# Surrogate-model predictions for possibly hypothetical materials (not simulated directly)

formula  symmetry  case  functional  remark  result
AuPb2 on GaN (0001)  -  -  ML-r²SCAN  -  interface energy E_int 1.49 J m-2
Ba2Si5N8  Pmn21  Ga on the Si site (GaSi)  ML-r2SCAN with HSE06 band edges  further charges may be stable  (0/-) defect level above the top of the valence band 0.88 eV
Mg2Au on Ga2AsSb (001)  -  -  ML-r2SCAN with HSE06 band edges  this method failed a lab check  Ec − EF at the interface 0.03 eV
CaSe (100)/TaON (100) interface  -  -  ML-r2SCAN+rVV10 with HSE06 band edges  -  band offset VBM(film) − VBM(substrate) 1.79 eV
ZnAl4As4O  R3m  at 300 K  ML-r²SCAN  -  phonon thermal conductivity of the isotopically pure crystal 14.8 W m⁻¹ K⁻¹
GaHfF7  Cmmm  -  ML-r2SCAN and r2SCAN+rVV10  -  ε_inf 2.26
Li4V3Cd3O12Br  Cc  -  ML-r²SCAN  -  ε(0) 8.5
NaLa6SmSi8Ge3  Pmmn  -  ML-r²SCAN  -  shear modulus μ 41.0 GPa
double-layer BiCrTe3  -  -  ML-r2SCAN+rVV10  this method failed a lab check  ideal work of separation 0.314 J m-2
BS  P-3m1  -  ML-r2SCAN and r2SCAN+rVV10  -  ε(0) 6.19
a-Si0.58Sr0.42O0.857N0.482  -  -  ML-r²SCAN  a learned potential made the glass  predicted E_gap (incl. tail states) 3.07 eV
MnAsO2  R-3m  -  ML-r²SCAN  -  shear modulus μ 48.1 GPa
Ag2CdSiSe3S  Cm  -  ML-r²SCAN  -  isotropic average of the lattice thermal conductivity tensor at 300 K without isotopic disorder (phonon Boltzmann equation, r2SCAN meta-GGA) 0.51 W m⁻¹ K⁻¹
Ba6Lu7P2Pd7  R-3m  -  ML-vdW-DF3-opt2  -  E_form -0.71 eV atom⁻¹
KRb3BaSiS5  P-1  -  ML-r2SCAN+rVV10  -  mh* 5.5 m_e
bilayer CrI3  -  -  ML-r2SCAN+rVV10  this method failed a lab check  ideal work of separation 0.212 J m-2
CaCu2O2  I41/amd  -  ML-r²SCAN  -  shear modulus μ 31.5 GPa
Mg8Hg16Cd7BaS32  I-42m  (001) surface  ML-r²SCAN  -  surface energy 0.36 J m-2
MgZnSn2As4  I-4  interstitial H (H_i), in the growth that favours it most  ML-r2SCAN+rVV10 with HSE06 band edges  further charges may be stable  ΔHf (EF = E_VBM + Eg/2) 1.40 eV
PtSi15C16  Cm  temperature: 300  ML-r2SCAN+rVV10  -  isotropic average of the lattice thermal conductivity tensor at 300 K without isotopic disorder (phonon Boltzmann equation, r2SCAN meta-GGA) 100 W m⁻¹ K⁻¹
MnBe12  I4/mmm  -  ML-r2SCAN, quasi-harmonic to first order  -  αV/3 at 300 K (r2SCAN) 11.8 ppm/°C
double-layer PdTeS3  -  -  ML-r2SCAN+rVV10  this method failed a lab check  ideal work of separation 0.408 J m-2
a-Lu26K13Te35Se26 (at.%)  -  -  ML-r²SCAN  a learned potential made the glass  static dielectric constant 16.8
Ni2(NbS4)Cl  Pna21  neutral Ni vacancy defect (VNi), Ni-rich  ML-r2SCAN+U  -  defect formation enthalpy ΔHf 1.95 eV